ML estimates for known or invented materials (not simulated directly):

Calculations on Ho_{La} in orthorhombic WLa2O6 (space group P2_12_12_1) (Δμ at the growth limit of lowest defect ΔHf) with ML-r2SCAN with HSE06 band edges (remark: further charges may be stable) yield a formation energy with Fermi level in mid gap of 0.2 eV.

With ML-r2SCAN with HSE06 band edges, we obtain for In on Si's site in MgSiSbP (space group Cc) (in the growth that favours it most) (remark: further charges may be stable) a formation energy with Fermi level in mid gap of 0.8 eV.

With ML-r2SCAN with HSE06 band edges, we obtain for F_{O} in tetragonal SnTiO4 (space group I4_1md) (Δμ at the growth limit of lowest defect ΔHf) (remark: further charges may be stable) a formation energy with Fermi level in mid gap of -1.0 eV.

Calculations on F_{S} in trigonal Cd5Se4S (space group P3m1) with an ML model of the study of a defect (r2SCAN+rVV10, against HSE06's band edges) (remark: further charges may be stable) yield a defect's formation energy in mid-gap, under the growth that favours it of 0.6 eV.

With an ML model of the study of a defect (r2SCAN, against HSE06's band edges), we obtain for Mg on Cu's site in Cu2ZnSiTeSe3 (space group Cm) (remark: further charges may be stable) a defect's formation energy in mid-gap, under the growth that favours it of 1.0 eV.

Calculations on In_{Cd} in trigonal Cd4BH4I7 (space group P3m1) with an ML model of the study of a defect (r2SCAN+rVV10, against HSE06's band edges, with one trapped carrier's self-interaction removed) (remark: further charges may be stable) yield a defect's formation energy in mid-gap, under the growth that favours it of 0.7 eV.

With ML-r2SCAN+rVV10 with HSE06 band edges, we obtain for F_{Se} in orthorhombic Ag2CaSiSe4 (space group I222) (Δμ at the growth limit of lowest defect ΔHf) (remark: further charges may be stable) a formation energy with Fermi level in mid gap of 1.4 eV.

Calculations on H_{i} in monoclinic Sr2As7I (space group P2_1/m) with an ML model of the study of a defect (r2SCAN, against HSE06's band edges) (remark: further charges may be stable) yield a defect's formation energy in mid-gap, under the growth that favours it of 1.4 eV.

With an ML model of the study of a defect (r2SCAN, against HSE06's band edges), we obtain for N_{O} in triclinic TiHf3O8 (space group P-1) (remark: further charges may be stable) a defect's formation energy in mid-gap, under the growth that favours it of 1.9 eV.

Calculations on Sb on Ge's site in Sr4GeN4 (space group C2/c) with an ML model of the study of a defect (r2SCAN, against HSE06's band edges, with one trapped carrier's self-interaction removed) (remark: further charges may be stable) yield a defect's formation energy in mid-gap, under the growth that favours it of 0.6 eV.

Calculations on Au_{Ga} in orthorhombic GaAu3BaS4 (space group P2_12_12_1) (Δμ at the growth limit of lowest defect ΔHf) with ML-r2SCAN with HSE06 band edges (remark: further charges may be stable) yield a formation energy with Fermi level in mid gap of 0.9 eV.

With an ML model of the study of a defect (r2SCAN, against HSE06's band edges, with one trapped carrier's self-interaction removed), we obtain for H_{i} in monoclinic TiPb3O5 (space group P2_1) (remark: further charges may be stable) a defect's formation energy in mid-gap, under the growth that favours it of 0.6 eV.